{"compound": "trigonal Er5Si", "space_group": "P-3m1, #164", "system": "neutral Er-site vacancy, Er-rich conditions", "method": "ML-r²SCAN", "formation energy [eV]": 1.45}
{"compound": "monoclinic CdPdSiO5", "space_group": "C2/c, #15", "system": "neutral O-site vacancy, O-rich conditions", "method": "ML-r²SCAN", "formation energy [eV]": 1.64}
{"compound": "LiPN2", "space_group": "P63/mmc", "system": "neutral Li vacancy, Li-rich", "method": "ML-r²SCAN", "formation energy [eV]": 3.97}
{"compound": "orthorhombic CaNd2Pd3Si9", "space_group": "Fmm2, #42", "system": "neutral Ca-site vacancy, Ca-rich conditions", "method": "ML-r²SCAN", "formation energy [eV]": 3.50}
{"compound": "orthorhombic Mn2Si2O7", "space_group": "Cmcm, #63", "system": "neutral O-site vacancy, O-rich conditions", "method": "ML-HSE", "formation energy [eV]": 3.16}
{"compound": "trigonal RbBa3Ir6O19", "space_group": "P-3m1, #164", "system": "neutral O-site vacancy, O-rich conditions", "method": "ML-r²SCAN", "formation energy [eV]": 0.78}
{"compound": "orthorhombic Rb2SnNbSe4", "space_group": "Fddd, #70", "system": "neutral Sn-site vacancy, Sn-rich conditions", "method": "ML-r²SCAN", "formation energy [eV]": 0.70}
{"compound": "monoclinic AuPTe3", "space_group": "P2_1/c, #14", "system": "neutral Te-site vacancy, Te-rich conditions", "method": "ML-r²SCAN+rVV10", "formation energy [eV]": 0.64}
{"compound": "triclinic Mn4Zn9Ag3Pt16", "space_group": "P-1, #2", "system": "neutral Zn-site vacancy, Zn-rich conditions", "method": "ML-r²SCAN", "formation energy [eV]": 1.75}
{"compound": "orthorhombic SmZr2O4", "space_group": "Pnma, #62", "system": "neutral O-site vacancy, O-rich conditions", "method": "ML-r²SCAN", "formation energy [eV]": 6.22}
{"compound": "cubic BaAuAl", "space_group": "P2_13, #198", "system": "neutral Ba-site vacancy, Ba-rich conditions", "method": "ML-r²SCAN", "formation energy [eV]": 2.86}
{"compound": "monoclinic AgRhSe2", "space_group": "P2_1/m, #11", "system": "neutral Ag-site vacancy, Ag-rich conditions", "method": "ML-r²SCAN", "formation energy [eV]": 0.56}
{"compound": "tetragonal Mg2HfO4", "space_group": "P4_122, #91", "system": "neutral O-site vacancy, O-rich conditions", "method": "ML-r²SCAN", "formation energy [eV]": 7.06}
{"compound": "Ra4Ru3O10", "space_group": "P21/c", "system": "neutral Ru vacancy, Ru-rich", "method": "ML-r²SCAN", "formation energy [eV]": 1.37}
{"compound": "cubic Mn2RhGa", "space_group": "F-43m, #216", "system": "neutral Rh-site vacancy, Rh-rich conditions", "method": "ML-r²SCAN", "formation energy [eV]": 1.59}
{"compound": "monoclinic CoNi3Pt2", "space_group": "C2/m, #12", "system": "neutral Co-site vacancy, Co-rich conditions", "method": "ML-r²SCAN", "formation energy [eV]": 1.52}